# A fitted model's guesses for known or invented materials

formula & space group & case & method & result \\
\hline
Pt₃Ag₂Au₄ & No. 12 & (111)-oriented surface & an ML model of the study of adsorption in HSE06+D4 (starting from r²SCAN's structures) & HSE06+D4 adsorption energy of hydrogen -0.74 eV \\
PtTlBi & C2/m & (331) surface & ML-r2SCAN & r²SCAN ΔE_ads(O) 1.22 eV \\
TlB3N4 & P-43m & (100) surface & an ML model of the study of adsorption in HSE06 (starting from r²SCAN's structures) & energy of sulfur adsorption with the Heyd–Scuseria–Ernzerhof (HSE06) functional -0.39 eV \\
HgCd2MgSe4 & P-4m2 & (100) surface & an ML model of the study of adsorption in HSE06 (starting from r²SCAN's structures) & energy of hydrogen adsorption with the Heyd–Scuseria–Ernzerhof (HSE06) functional 1.12 eV \\
PdIrO₄ & No. 10 & (10-1)-oriented surface & an ML model of the study of adsorption in HSE06 (starting from r²SCAN's structures) & CO adsorption energy (HSE06) -1.26 eV \\
BaV₂WO₆ & No. 189 & (10-11)-oriented surface & an ML model of the study of adsorption in HSE06 (starting from r²SCAN+rVV10's structures) & CO adsorption energy (HSE06) -1.38 eV \\
TiV₄₀Zn₇ & No. 8 & (001)-oriented surface & ML-RPBE & ΔE_OH* (RPBE) -1.00 eV \\
Rh3NiAlO7 & P63 & (11-20) surface & ML-RPBE & E_ad of H using RPBE -0.81 eV \\